Surrogate-model predictions

formula & space group & case & theory & association energy ((V_Hf-Co_i)⁺¹ formed from V_Hf⁻¹ + Co_i⁺², isolated defects minus complex) [eV] \\
\hline
o-hafnium dioxide & Pca21, No. 29 & Co–vacancy complex (Co_i–V_Hf) & ML-estimated HSE06 & 3.48 \\